compound & space group & case & method & remark & result \\
\hline
(011)-oriented monoclinic Ba₂Ca₃ surface & Pm & - & ML-RPBE & - & Ead of H using RPBE -0.63 eV \\
AuMo on amorphous ZrO2 with 2 O/nm² between them & - & - & ML-r2SCAN & a learned potential made the glass & rigid work of separation 2.18 J m-2 \\
C14 Laves phase YRe₂ & - & - & ML-r2SCAN & - & predicted band-gap energy 0.00 eV \\
Pt₃W on an a-HfO₂ substrate, interfacial oxygen 2 nm⁻² & - & - & ML-r2SCAN & a learned potential made the glass & rigid work of separation 2.51 J m-2 \\
NbSb on amorphous SiO2 & - & - & ML-r2SCAN & a learned potential made the glass & rigid work of separation 0.09 J m-2 \\
Fd-3m TiW(100) [bcc (100)] on Fd-3m Ge(100) & - & - & ML-r2SCAN+rVV10 with HSE06 band edges & this method failed a lab check & Ec − EF at the interface 0.60 eV \\
(111)-oriented orthorhombic HgSiN₂ surface & Pmc2₁ & - & ML-r2SCAN & - & surface energy γ 0.98 J m-2 \\
NaLiCo2S8 & R3c & - & ML-r2SCAN+rVV10 & - & average lattice thermal conductivity κL at 300 K without isotope scattering (Boltzmann transport equation, r2SCAN) 2.16 W/mK \\
orthorhombic RbCsS & Pnma & N substitutional on S & ML-r2SCAN+rVV10 with HSE06 band edges & further charges may be stable & charge-state transition level (-1/0) referenced to the VBM 2.70 eV \\
Fm-3m ErSb(100) on P4/nmm BiOBr(001) & - & - & ML-r2SCAN+rVV10 & this method failed a lab check & interfacial work of separation 0.33 J m-2 \\
face-centered cubic Au & - & dilute-limit Rh incorporation & ML-r2SCAN & - & ΔH_sol (elemental solute reference) 0.53 eV \\
Au(110)/Li₂AgSb(110) Schottky contact & - & - & ML-r2SCAN+rVV10 with HSE06 band edges & this method failed a lab check & Ec − EF at the interface 0.98 eV \\
orthorhombic TiMnGe & Pnma & one germanium and one manganese atom with their lattice sites swapped, charge: 0 & ML-r2SCAN & - & total energy change on exchanging the positions of two nearby atoms 2.52 eV \\
amorphous Co82Pt18 & - & - & ML-r2SCAN & a learned potential made the glass & energy of formation 0.04 eV/atom \\
orthorhombic Ca₂ZnSnO₅ & Cmc2₁ & - & ML-r2SCAN & - & effective mass of electrons 0.37 mₑ \\
CaGeSe3 & P21/c & - & ML-r2SCAN+rVV10 & - & effective mass of electrons 0.84 mₑ \\